Estimates for ideal, clean interfaces

hexagonal Dy (0001) with a hexagonal Nd (0001) overlayer by surrogate r2SCAN+rVV10 -> work of separation per unit area 2.26 J/m^2
rhombohedral Ni$_{3}$S$_{2}$ (01$\bar{1}$2) with a monoclinic Nb$_{2}$Se (100) overlayer by surrogate r2SCAN+rVV10 -> work of separation per unit area 2.09 J/m^2
orthorhombic Y$_{3}$TaO$_{7}$ (110) with a fcc Pt (111) overlayer by surrogate r2SCAN+rVV10 (remark: this method failed a lab check: work of separation) -> work of separation per unit area 1.65 J/m^2
I4/mcm CuAl2(101) on Im-3m Li(110) by surrogate r2SCAN+rVV10 -> work of separation per unit area 1.79 J/m^2
cubic KCl (110) with a fcc Pb (111) overlayer by surrogate r2SCAN+rVV10 (remark: this method failed a lab check: work of separation) -> work of separation per unit area 0.27 J/m^2
zinc-blende BeTe (110) with an orthorhombic SrRuO$_{3}$ (010) overlayer by surrogate r2SCAN+rVV10 (remark: this method failed a lab check: work of separation) -> work of separation per unit area 0.86 J/m^2
baddeleyite-type HfO$_{2}$ (111) with a Pb (111) overlayer by surrogate r2SCAN+rVV10 (remark: this method failed a lab check: a work of adhesion's change between two substrates) -> interface separation energy 0.46 J/m^2
oP$_{10}$-CrB$_{4}$ (001) with a hexagonal Mg (0001) overlayer by surrogate r2SCAN+rVV10 -> work of separation per unit area 2.4 J/m^2
orthorhombic SiS$_{2}$ (100) with a trigonal GeO$_{2}$ (10$\bar{1}$0) overlayer by surrogate r2SCAN+rVV10 -> work of separation per unit area 0.75 J/m^2
I4/mcm Hf2Si(211) on I4/mcm Ni2B(110) by surrogate r2SCAN+rVV10 -> work of separation per unit area 4.62 J/m^2
cubic ScNiSb (100) with a tetragonal Ba$_{2}$SnO$_{4}$ (001) overlayer by surrogate r2SCAN+rVV10 -> work of separation per unit area 1.12 J/m^2
rhombohedral RbLuS$_{2}$ (10$\bar{1}$1) with a hexagonal AlN (10$\bar{1}$0) overlayer by surrogate r2SCAN+rVV10 -> work of separation per unit area 0.67 J/m^2
tetragonal YPO$_{4}$ (100) with an orthorhombic Y$_{3}$Ge$_{5}$ (010) overlayer by surrogate r2SCAN+rVV10 (remark: this method failed a lab check: work of separation) -> work of separation per unit area 0.89 J/m^2
antiperovskite Sr$_{3}$BiN (110) with a hexagonal Pt$_{2}$B (10$\bar{1}$0) overlayer by surrogate r2SCAN+rVV10 (remark: this method failed a lab check: work of separation) -> work of separation per unit area 1.41 J/m^2
cubic SrTl (111) with a tetragonal FeNi (101) overlayer by surrogate r2SCAN+rVV10 -> work of separation per unit area 2.06 J/m^2
tetragonal BaWO$_{4}$ (101) with a cubic Ir (100) overlayer by surrogate r2SCAN+rVV10 (remark: this method failed a lab check: work of separation) -> work of separation per unit area 0.73 J/m^2
Fm-3m Co2FeGa(111) on R-3m Pt3Te4(0001) by surrogate r2SCAN+rVV10 -> work of separation per unit area 2.32 J/m^2
HfO$_{2}$ (010) (Pbca) with a cubic C (110) overlayer by surrogate r2SCAN+rVV10 -> work of separation per unit area 2.47 J/m^2
Pm-3n W(111) on P63/mmc InSe(0001) by surrogate r2SCAN+rVV10 (remark: this method failed a lab check: work of separation) -> work of separation per unit area 2.28 J/m^2
I-4 Ni3P(110) on F-43m YNiSb(110) by surrogate r2SCAN+rVV10 (remark: this method failed a lab check: work of separation) -> work of separation per unit area 2.3 J/m^2
bcc Nb (110) with a cubic TaN (100) overlayer by surrogate r2SCAN+rVV10 -> work of separation per unit area 3.43 J/m^2
B$_{2}$O$_{3}$ (01$\bar{1}$1) with a Sr (111) overlayer by surrogate r2SCAN+rVV10 (remark: this method failed a lab check: a work of adhesion's change between two substrates) -> interface separation energy 0.54 J/m^2
tetragonal BiOF (001) with an orthorhombic Cu$_{2}$GeTe$_{3}$ (101) overlayer by surrogate r2SCAN+rVV10 (remark: this method failed a lab check: work of separation) -> work of separation per unit area 0.37 J/m^2
bcc Ta (110) with an α-Pt$_{2}$Si (112) overlayer by surrogate r2SCAN+rVV10 -> work of separation per unit area 4.47 J/m^2
trigonal La$_{2}$O$_{2}$S (0001) with an orthorhombic CaSO$_{4}$ (001) overlayer by surrogate r2SCAN+rVV10 -> work of separation per unit area 0.54 J/m^2
Cmcm CaTi2O4(001) on Pm-3m YbIn(110) by surrogate r2SCAN+rVV10 -> work of separation per unit area 1.58 J/m^2
ε-ZnO$_{2}$H$_{2}$ (010) with a CsCl-type ThTe (111) overlayer by surrogate r2SCAN+rVV10 (remark: this method failed a lab check: work of separation) -> work of separation per unit area 2.23 J/m^2
RhSi (110) with an Ir (001) overlayer by surrogate r2SCAN+rVV10 (remark: this method has passed no lab check, and failed one on pairs that react) -> interface separation energy 4.43 J/m^2
corundum-type Al$_{2}$O$_{3}$ (11$\bar{2}$0) with a La (001) overlayer by surrogate r2SCAN+rVV10 (remark: this method failed a lab check: a work of adhesion's change between two substrates) -> interface separation energy 1.4 J/m^2
hexagonal NbN (10$\bar{1}$2) with an anti-ThCr2Si2-type Gd$_{2}$BiO$_{2}$ (103) overlayer by surrogate r2SCAN+rVV10 -> work of separation per unit area 2.73 J/m^2
cubic GaN (100) with a tetragonal FeF$_{2}$ (001) overlayer by surrogate r2SCAN+rVV10 -> work of separation per unit area 3.21 J/m^2
monoclinic MoO$_{2}$ (10$\bar{1}$) with a hexagonal Ru (10$\bar{1}$0) overlayer by surrogate r2SCAN+rVV10 -> work of separation per unit area 2.38 J/m^2